Estimates, from a fitted model

Columns: ML-estimated elastic constant C11 [GPa]; ML-estimated formation energy [eV/atom]; ML-estimated thermal conductivity [W/(m K)]; ML-estimated bulk modulus [gigapascals]; ML-estimated melting point [K]
Ag3Ga18V2 is 121 -0.11 13.1 76 698
HfRbTe2ICl12 is 19.1 -1.20 0.455 12.2 590
BaCsF3 is 66 -3.64 1.55 36.6 1282
Mg0.4Ta0.6PbO3 is 175 -2.35 1.56 116 1649
Au5Gd2Cl21 is 28.2 -0.97 0.98 15.1 499
Cs2Se is 23.6 -1.32 0.78 13.8 919
TlZnF3 is 127 -2.32 1.75 76 943
Mo3Sb3.15Te3.85 is 145 -0.23 3.67 75 1428
Ba2Nd0.07Mn0.93MoO6 is 202 -2.71 2.32 131 1926
aluminum monoxide is 210 -2.82 22.5 127 1923
K2Ir3 (space group I4/mmm) is 134 0.12 17.8 50 1231
Ti0.77V0.23 is 140 -0.01 13.3 107 1606
MoEu2O4 is 247 -2.87 3.03 144 1924
Mn0.98Mg0.01Ca0.01C0.9Pb0.1O3 is 208 -1.83 2.76 110 1323
FeTeF is 85 -1.22 6.5 47.4 1096
HgI0.85Br0.15 (space group I4/mmm) is 20.5 -0.32 0.371 16.2 524
CoRbBr3 (space group P63/mmc) is 29.5 -1.28 0.85 16.8 781
Ba3Co0.6Fe0.4Sb2O9 is 174 -2.39 2.11 114 1781
GdClS is 92 -2.48 1.40 61 1480
KCl0.2I0.8O3 is 48.0 -0.97 0.82 22.9 698
KCl0.86Br0.14 is 38.8 -2.24 3.52 17.8 993
CaK2O2 is 99 -2.08 3.65 49.9 1397
Tl3SbTe3 is 30.4 -0.24 0.343 18.1 626
Rb3NaTe2O8 is 77 -1.67 1.53 40.9 1175
MoSc is 185 -0.07 38.7 118 1855
CdH2 is 46.8 0.17 3.70 28.4 452
Dy2Si1.6Ti0.4O7 is 262 -3.55 2.82 155 1978
Ti2Sm2S7 is 125 -1.87 0.84 82 1529
Co2YbB2Te is 237 -0.60 8.9 125 1660
TmSi2Ru2 is 267 -0.88 28.9 157 2232
BiCoS3 is 77 -0.40 1.58 44.2 1065
Pd0.95TeGe0.05 is 130 -0.40 11.6 92 1094